ML-r²SCAN predicts that Sc8Hf2Ga [P21/m] has a Young's modulus of 86 GPa.